Machine-learning estimates, not calculations

β-SiC, Cl(Si)-Be(i) associate by ML-HSE06 hybrid DFT → complex binding energy (Fermi level in the middle of the gap, positive if bound) 0.7 eV
zinc-blende SiGe (F-43m), Al(Si)-B(Ge) associate, ordered alloy by estimated HSE06 hybrid DFT → complex binding energy (Al(Si)^{1-} + B(Ge)^{1-} ⇌ (Al(Si)-B(Ge))^{2-}, positive if bound) -0.31 eV
monoclinic ZrO2 (P21/c), C on O's site next to interstitial Li by estimated HSE06 hybrid DFT → complex binding energy (C(O)^{2-} + Li(i)^{1+} ⇌ (C(O)-Li(i))^{1-}, positive if bound) 0.75 eV
diamond cubic Si, V(Si)-C(i) associate by ML-HSE06 hybrid DFT → complex binding energy (V(Si)^{0} + C(i)^{1+} ⇌ (V(Si)-C(i))^{1+}, positive if bound) 3.17 eV
zinc-blende GaAs (F-43m), Ga on As's site next to Mg on Ga's site by ML-HSE06 hybrid DFT → complex binding energy (Fermi level at the valence band maximum, positive if bound) 0.84 eV
hexagonal GaN, complex of an As substitutional on N and an interstitial vanadium atom by ML-HSE06 hybrid DFT → complex binding energy (As(N)^{0} + vanadium(i)^{0} ⇌ (As(N)-vanadium(i))^{0}, positive if bound) 0.45 eV
alpha-Al2O3 (R-3c), Na(Al)-Mn(i) associate by ML-predicted HSE06 hybrid DFT → complex binding energy (Na(Al)^{1-} + Mn(i)^{3+} ⇌ (Na(Al)-Mn(i))^{2+}, positive if bound) 2.91 eV
monoclinic HfO2, Be(Hf)-Lu(Hf) associate by estimated HSE06 hybrid DFT → complex binding energy (Be(Hf)^{2-} + Lu(Hf)^{1-} ⇌ (Be(Hf)-Lu(Hf))^{3-}, positive if bound) -0.15 eV